According to ML-r²SCAN+rVV10, a-W0.19Si0.81 (density 2.248 g/cm³) (remark: a learned potential made the glass) has a Young's modulus E of 131 GPa. At the ML-r²SCAN+rVV10 level, amorphous lanthanum zirconium oxynitride (Zr/(La+Zr) = 0.07, N/(N+O) = 0.5) (remark: a learned potential made the glass) shows a Young's modulus E of 67 GPa. According to ML-r²SCAN+rVV10, a-Ge0.46Zr0.29B0.19Al0.06O1.875 (remark: a learned potential made the glass) has a Young's modulus E of 74 GPa. At the ML-r2SCAN meta-GGA level, amorphous P66B14Mo20 (remark: a learned potential made the glass; the modulus is about 15% above a fully relaxed glass's) shows a Young's modulus E of 110 GPa. According to ML-r²SCAN+rVV10, a-Ca0.77Nb0.19Zr0.04O1.32 (remark: a learned potential made the glass) has a Young's modulus E of 75 GPa. At the ML-r²SCAN+rVV10 level, amorphous silicon boron oxynitride (B/(Si+B) = 0.31, N/(N+O) = 0.14) (remark: a learned potential made the glass) shows a Young's modulus E of 65 GPa. According to ML-r²SCAN+rVV10, a-Hf0.84Ta0.16O2.08 (remark: a learned potential made the glass) has a Young's modulus E of 144 GPa. At the ML-r²SCAN+rVV10 level, amorphous Zr55Mo36Ti9 oxide (remark: a learned potential made the glass) shows a Young's modulus E of 90 GPa. At the ML-r²SCAN+rVV10 level, amorphous aluminum magnesium oxynitride (Mg/(Al+Mg) = 0.09, N/(N+O) = 0.48) (remark: a learned potential made the glass) shows a Young's modulus E of 192 GPa. At the ML-r²SCAN+rVV10 level, amorphous Ni48Si43Sc9 oxide (remark: a learned potential made the glass) shows a Young's modulus E of 84 GPa. According to ML-r²SCAN+rVV10, a-Al0.41As0.09Se0.23S0.27 (remark: a learned potential made the glass) has a Young's modulus E of 46.3 GPa. According to ML-r²SCAN+rVV10, amorphous silicon lanthanum aluminum oxynitride (La/(Si+La+Al) = 0.21, Al/(Si+La+Al) = 0.09, N/(N+O) = 0.61) (remark: a learned potential made the glass) has a Young's modulus E of 141 GPa. According to ML-r2SCAN meta-GGA, Co0.77Ga0.05B0.18 metallic glass (remark: a learned potential made the glass; the modulus is about 15% above a fully relaxed glass's) has a Young's modulus E of 167 GPa. At the ML-r²SCAN+rVV10 level, amorphous Al86C5N9 at 2.272 g/cm³ (remark: a learned potential made the glass) shows a Young's modulus E of 111 GPa. According to ML-r²SCAN+rVV10, a-Si0.45B0.31Ta0.24O1.965 (remark: a learned potential made the glass) has a Young's modulus E of 55 GPa. At the ML-r2SCAN meta-GGA level, Ni0.61Ir0.26B0.13 metallic glass (remark: a learned potential made the glass; the modulus is about 15% above a fully relaxed glass's) shows a Young's modulus E of 140 GPa. At the ML-r²SCAN+rVV10 level, amorphous In61Sn35Si4 oxide (remark: a learned potential made the glass) shows a Young's modulus E of 112 GPa. At the ML-r²SCAN+rVV10 level, a-Sc0.2As0.59Sb0.21 (remark: a learned potential made the glass) shows a Young's modulus E of 46.8 GPa. According to ML-r²SCAN+rVV10, amorphous Si28Zr18Te54 (remark: a learned potential made the glass) has a Young's modulus E of 27.6 GPa. According to ML-r2SCAN meta-GGA, Mo0.55Co0.45 metallic glass (remark: a learned potential made the glass; the modulus is about 15% above a fully relaxed glass's) has a Young's modulus E of 170 GPa. At the ML-r²SCAN+rVV10 level, a-Ti0.69Te0.24B0.07O1.965 (remark: a learned potential made the glass) shows a Young's modulus E of 84 GPa. At the ML-r²SCAN+rVV10 level, a-Ge0.28Sb0.23Te0.25Se0.24 (remark: a learned potential made the glass) shows a Young's modulus E of 25.4 GPa. According to ML-r²SCAN+rVV10, amorphous zirconium hafnium oxynitride (Hf/(Zr+Hf) = 0.11, N/(N+O) = 0.47) (remark: a learned potential made the glass) has a Young's modulus E of 153 GPa. At the ML-r2SCAN meta-GGA level, amorphous Zr77Hf23 (remark: a learned potential made the glass; the modulus is about 15% above a fully relaxed glass's) shows a Young's modulus E of 67 GPa.